Q: What does ML-r²SCAN+rVV10 with HSE06 band edges give for cubic RuS₂(100) on perovskite SrBiO₃(010)?
A: The VBO (RuS₂ relative to SrBiO₃) is -0.44 eV.

Task: estimate the ML-r²SCAN+rVV10 with HSE06 band edges result for R-3m NaYS2(10-14) on P-3m1 SrMg2As2(0001).
Answer: VBO (NaYS₂ relative to SrMg₂As₂) -1.81 eV

Task: estimate the ML-r²SCAN+rVV10 with HSE06 band edges result for I4/mmm Ba3In2O6(001) on F-43m InP(110), fit 3.
Answer: VBO (Ba₃In₂O₆ relative to InP) -1.25 eV

Q: What does ML-r²SCAN+rVV10 with HSE06 band edges give for cubic Rb₂Se(110) on trigonal HfS₂(0001), lattice match 2?
A: The VBO (Rb₂Se relative to HfS₂) is 1.16 eV.

Task: estimate the ML-r²SCAN+rVV10 with HSE06 band edges result for I4/mmm Ba4As2O(001) on I-42d ZnGeAs2(101).
Answer: VBO (Ba₄As₂O relative to ZnGeAs₂) 0.02 eV

Q: What does ML-r²SCAN+rVV10 with HSE06 band edges give for P63mc InN(10-10) on P63/mmc WSe2(0001)?
A: The VBO (InN relative to WSe₂) is -0.35 eV.

Task: estimate the ML-r²SCAN+rVV10 with HSE06 band edges result for orthorhombic TlF(100) on monoclinic HfSe₃(001).
Answer: VBO (TlF relative to HfSe₃) -0.61 eV

Task: estimate the ML-r²SCAN+rVV10 with HSE06 band edges result for ilmenite-type CaSnO₃(011̄2) on rhombohedral Cs₂O(0001).
Answer: VBO (CaSnO₃ relative to Cs₂O) -3.90 eV

Q: What does ML-r²SCAN+rVV10 with HSE06 band edges give for F-43m ErNiSb(110) on F-43m CuCl(100), fit 2 (remark: 4f levels left out)?
A: The VBO (ErNiSb relative to CuCl) is 1.23 eV.

Task: estimate the ML-r²SCAN+rVV10 with HSE06 band edges result for I41/a ZrGeO4(001) on I-42d CuInS2(101).
Answer: VBO (ZrGeO₄ relative to CuInS₂) -3.28 eV

Task: estimate the ML-r²SCAN+rVV10 with HSE06 band edges result for trigonal Li₂CeP₂(0001) on cubic ZnS(110).
Answer: VBO (Li₂CeP₂ relative to ZnS) 0.88 eV

Task: estimate the ML-r²SCAN+rVV10 with HSE06 band edges result for cubic BaO(100) on hexagonal InGaO₃(101̄0).
Answer: VBO (BaO relative to InGaO₃) 1.44 eV